Task: estimate the ML-r2SCAN meta-GGA result for monoclinic Na2Ba2UPo5 in C2/m.
Answer: density-of-states mass md* for holes 2.4 m₀